Output of a DFT surrogate for materials that may not exist (not first-principles results)

## H₂HfO₆P₂ (space group P3̄)
ML-r²SCAN+rVV10 results
vibrational free energy (100 K): 120.2 meV/atom

## Au₂CaGe₂ (space group I4/mmm)
ML-r2SCAN meta-GGA results
vibrational free energy (100 K): 10.9 meV/atom

## CuInS₄Sc₂ (space group R3m)
ML-r2SCAN meta-GGA results
vibrational free energy (100 K): 29.7 meV/atom

## BrClCsH (space group Ima2)
ML-r²SCAN+rVV10 results
vibrational free energy (100 K): 44.9 meV/atom

## AlO₅ScTi (space group Cm)
ML-r2SCAN meta-GGA results
vibrational free energy (100 K): 77.4 meV/atom

## GeO₄Ti (space group P1̄)
ML-r2SCAN meta-GGA results
vibrational free energy (100 K): 77.7 meV/atom

## GeP₂S₃Se₃ (space group R3)
ML-r²SCAN+rVV10 results
vibrational free energy (100 K): 38.4 meV/atom

## FeSiSr (space group P4/nmm)
ML-r²SCAN+rVV10 results
vibrational free energy (100 K): 31.0 meV/atom